Estimates, from a fitted model

Each compound, then its ML-estimated highest optical phonon frequency [cm⁻¹]
Ba6Y2Ti4S17 433
hexagonal Zn₀.₉₈Co₀.₀₂S [P6₃mc, No. 186] 333
HfNF 710
Mg2GaGeN 551
SrTa2N4 805
AlScGe 344
PbHoO₃ 594
PtTaO₄ 836
cubic Co₂Ag [Fd3̄m, No. 227] 260
CaH₁.₇K₀.₃CClO₃ 3049
AgO₅P₂ 1309
HfSeCN 1863
Ba2PC2 1538
PbMoBi₆O₁₃ 783
Cl7Co3H29N7S7Zn2 2600
ScGa₃B₄O₁₂ 1343
Cs₂CaC₂O₆ 1399
Fe4V2O9 737
Fe₂.₉₂Ge₁.₀₂Te₁.₈Se₀.₂ 300
V4SnSe8 329
CeSb₂Pd 176
Mn₀.₀₃Nb₂Ni₀.₉₇O₆ 882
Sb₂Sr₂.₂₅Ba₀.₇₅S₈ 392
Rb₂As₆C₂O₁₃ 1329
ScSnS 311
CuC₂Se₂S₇Cl₇ 1283
Cs₂LiScC₆N₆ 2060
NdSb₅O₁₂ 796
NaBr₀.₉₉Cl₀.₀₁ 142
PdHf₃K₂N₆ 755
Rb₁.₉₆Cs₀.₀₄PdF₆ 591
CuTa2F12 [P-1] 795